## Bi<sub>2</sub>TeS<sub>2</sub> (space group R32)
ML-r2SCAN+rVV10 results
single-crystal elastic constant C12: 22 GPa

## RhIn on GaP(001)
ML-r2SCAN with HSE06 band edges results
remark: this method failed a lab check
p-type barrier height: 0.94 eV

## Cu2MgIn2S5 (space group Cm)
ML-r2SCAN+rVV10 results
largest phonon band gap: 33 cm-1

## intermetallic Zr<sub>6</sub>In<sub>2</sub>Cu (space group Fm-3m)
ML-DFT-r2SCAN results
imaginary part of the interband dielectric function at 3 eV: 14.4

## ordered Hf<sub>0.5</sub>Zr<sub>1.5</sub>Sb (space group P-4m2)
ML-DFT-r2SCAN results
single-crystal elastic constant C11: 141 GPa

## Au8ZnIn2 (space group Immm)
ML-DFT-r2SCAN results
θ<sub>Debye</sub>: 139 K

## Sc<sub>8</sub>C<sub>3</sub>OFe<sub>4</sub> (space group R-3m)
ML-DFT-r2SCAN results
imaginary part of the interband dielectric function at 5 eV: 6.89

## C12H44I12In2N6O4 (space group P-1)
ML-r2SCAN with spin–orbit coupling results
α (VB spin splitting): 0.0000 eV Å

## Rb<sub>2</sub>CeNa<sub>2</sub>S<sub>4</sub> (rubidium cerium sodium sulfide) (space group C2/m)
ML-r2SCAN+rVV10 results
crystallographic density D<sub>x</sub>: 3.22 g/cm3

## film of R-3m GeSb<sub>2</sub>Te<sub>4</sub>(0001) on P-4m2 Si<sub>3</sub>Ge(112) [diamond structure (110)]
ML-r2SCAN+rVV10 results
shortest interatomic distance across the interface: 2.59 angstrom

## IrOsSb<sub>4</sub>C<sub>6</sub>O<sub>6</sub>F<sub>26</sub> (space group P1)
ML-r2SCAN+rVV10 results
predicted derivative of the band gap with respect to ln V: 0.32 eV

## Zr8Ti8Zn8Re7Tc (space group Cm)
ML-DFT-r2SCAN results
R at the reflectance dip: 51.5 %

## BeGaAlTiO<sub>6</sub> (space group Cm)
ML-DFT-HSE06 results
crystallographic density D<sub>x</sub>: 4.38 g/cm3

## Y<sub>2</sub>Mn<sub>4</sub>Ga<sub>3</sub>Si (yttrium manganese gallium silicide) (space group P-4m2)
ML-DFT-r2SCAN results
Pugh's ratio B/G: 1.63

## La<sub>2</sub>EuS<sub>4</sub> (lanthanum europium sulfide) (space group I-42d)
ML-DFT-r2SCAN results
phonon free energy F<sub>ph</sub>(600 K): -161 meV/atom

## Re(0001) on HfN(001) (rock salt structure)
ML-r2SCAN+rVV10 results
remark: this method failed a lab check
contact angle: 82 °

## intermetallic Ca<sub>4</sub>Au<sub>3</sub> (space group I-43d)
ML-DFT-r2SCAN results
imaginary part of the interband dielectric function at 1.25 eV: 27.2

## intermetallic NaFe<sub>2</sub>Bi<sub>2</sub> (space group I4/mmm)
ML-DFT-r2SCAN results
magnitude of the spin polarisation P at the Fermi energy: 0.4 %

## Na4Re2OCl10 (space group I4/mmm)
ML-r2SCAN+rVV10 and HSE06 results
ionic part of the relative permittivity: 2.70

## intermetallic Sc<sub>4</sub>AuAl<sub>3</sub> (space group P4/mmm)
ML-DFT-r2SCAN results
Drude plasma energy (maximum over directions): 3.45 eV

## intermetallic Ga<sub>5</sub>In<sub>4</sub>Pt (space group P4/mmm)
ML-DFT-r2SCAN results
CIE 1976 lightness: 93.1

## intermetallic Sc<sub>10</sub>MgAl<sub>3</sub> (space group P6<sub>3</sub>/mmc)
ML-DFT-r2SCAN results
minimum unscreened plasma frequency: 1.44 eV

## La<sub>2</sub>(SeO<sub>4</sub>)<sub>3</sub> (space group R-3c)
ML-DFT-r2SCAN results
E(VB) − E(VB−1): 0.000 eV

## Co<sub>45</sub>Pt<sub>15</sub>N<sub>8</sub> (cobalt platinum nitride) (space group P-3m1)
ML-DFT-r2SCAN results
magnitude of the spin polarisation P at the Fermi energy: 57.2 %

## YEr3Ge4Te4As4 (space group P21)
ML-r2SCAN+rVV10 and r2SCAN results
hole-polaron mass m<sub>pol</sub>: 0.38 m0

## LuNiO<sub>3</sub> (lutetium nickel oxide) (space group R-3c)
ML-r2SCAN+U results
Debye-averaged speed of sound: 3.38 km s⁻¹

## RbPmSe<sub>2</sub> (rubidium promethium selenide) (space group R-3m)
ML-r2SCANh results
remark: 4f levels left out
predicted E<sub>g</sub>^SOC: 2.65 eV

## P10H12CuSe8S2 (space group P21/c)
ML-r2SCAN+rVV10 results
Pugh's ratio B/G: 1.94

## Ca<sub>2</sub>NBr (space group R-3m)
ML-DFT-r2SCAN results
r2SCAN band gap without spin-orbit coupling: 2.75 eV

## CaV2Br6 (space group C2/m)
ML-r2SCAN+U+rVV10 shifted to the HSE06 gap results
direct absorption coefficient at 589 nm: 0.0 per μm

## Nb<sub>2</sub>PSe<sub>2</sub> (space group P2<sub>1</sub>/m)
ML-DFT-r2SCAN results
remark: probably metallic, and in good metals electrons carry most of the heat
glass limit of κ<sub>lat</sub>: 0.816 W m⁻¹ K⁻¹

## AlV<sub>3</sub>SiP<sub>5</sub>O<sub>22</sub> (space group P-1), temp. 300 K
ML-r2SCAN+U results
median speed of heat-carrying phonons: 3.62 km s⁻¹